Q: What does ML-r²SCAN+SOC give for YInBr4 (C2/m)?
A: The conduction spin splitting is 0.0 meV.